However they are worded, all statements below give machine-learned estimates of the named method's results, not calculations or measurements. Some random noise has been added.

In this work, the energy of segregation (dopant at the optimal interface site minus dopant in the semiconductor) for the vanadium interstitial where MnSi meets SiGe(001) (remark: an idealized interface) at the ML-estimated r2SCAN level is -2.3 eV.
For the work of separation after relaxation of a film of Sn(100) on lithium niobate-type LiNbO3(11-20) with a sheet density of 9.0e14 B atoms per cm² at the interface (remark: this method failed a lab check: a work of adhesion's change between two substrates), ML-estimated r2SCAN+rVV10 yields 0.6 J/m2.
The ML-estimated r2SCAN work of separation (relaxed, with the impurity staying on whichever surface gives the lower energy) for Re(0001) in contact with Mo2C(111) (ζ-Fe2N structure) across an interface containing 1.3e15 Cl atoms per square centimetre (remark: not checked against measurements) is about 2.1 J/m2.
Method: ML-estimated HSE06; property: total cluster binding energy; structure: a vacant site bordered by two Si and one In in substitutional positions in Ge (remark: all defects neutral); value: 1.2 eV.
The ML-estimated r2SCAN prediction for the dopant segregation energy (best interface site relative to the semiconductor interior, negative if the interface is preferred) of S at a site normally held by Si at the Ga/SiGe(001) interface (remark: an idealized interface) is about -1.86 eV.
For an interface between Ni3Ge and SiGe(001) containing Zn at an interstitial site (remark: an idealized interface), the interfacial dopant segregation energy expected from ML-estimated r2SCAN is -2.1 eV.
The entry for Hf at an interstitial site at an interface site in the Lu/SiGe(110) stack (remark: an idealized interface) records the ML-estimated r2SCAN interface segregation energy as -2.43 eV.
The ML-estimated HSE06 functional places the neutral-pair binding energy (positive when the pair is more stable than its separate neutral parts) for a single vanadium interstitial trapped at an empty Sc lattice site in bixbyite Sc2O3 at about 9.8 eV.
In ML-estimated HSE06, the pairing energy (isolated neutral defects minus neutral pair, positive if bound) associated with interstitial B and a single Mo interstitial in adjacent positions in the InP (F-43m) lattice is about 2.3 eV.
As for N at a site normally held by Si adjacent to the Bi-on-Si substitution in silicon, the binding energy (neutral pair relative to its separate neutral parts, positive if bound) with ML-estimated HSE06 comes out at 1.6 eV.
Estimated binding energy (energy released when two neutral defects form a neutral pair) for the nearest-neighbour configuration of the Ta-on-Ge substitution and substitutional S on the Ge site in germanium (ML-estimated HSE06): about 1.6 eV.
In ML-estimated r2SCAN, the best-site segregation energy associated with Au at an interstitial site at the interface that SiGe(110) forms with Li (remark: an idealized interface) is about -2.8 eV.
For an interface between Sr (fcc) and Si(110) containing B substituting for Si (remark: an idealized interface), the segregation energy (final minus initial energy as the dopant leaves the semiconductor interior for the best interface site) expected from ML-estimated r2SCAN is -0.4 eV.
For the film-substrate work of separation (including relaxation, with the impurity remaining on the surface where it is more stable) for Sn(100) on Ta-ended TaB2(0001) (aluminium diboride structure) with 2.0 H atoms per square nanometre where the two meet (remark: this method has passed no lab check, and failed one on pairs that react), the ML-estimated r2SCAN+rVV10 value is 2.91 J/m2.
Within the ML-estimated HSE06 approximation, the defect-pair binding energy for a single Br atom replacing S directly beside H occupying one S site in bulk 2H-MoS2 (remark: all defects neutral) takes the value 1.21 eV.
